Output of a DFT surrogate for materials that may not exist (not simulated directly):

ML-r2SCAN+rVV10 with HSE06 band edges gives 1L-PtS2 on a NiSi2(111) electrode (remark: this method failed a lab check) an electron injection barrier of 0.93 eV.

ML-r2SCAN+rVV10 with HSE06 band edges predicts that monolayer MoSSe (S side down) on Td-MoTe2 (remark: this method failed a lab check) has an electron injection barrier of 0.42 eV.

ML-r2SCAN+rVV10 with HSE06 band edges predicts that monolayer WSSe (S side down) on VTe2 (remark: this method failed a lab check) has an electron injection barrier of 0.84 eV.

ML-r2SCAN+rVV10 with HSE06 band edges gives 1L-GaSe on a VN(100) electrode (remark: this method failed a lab check) an electron injection barrier of 0.54 eV.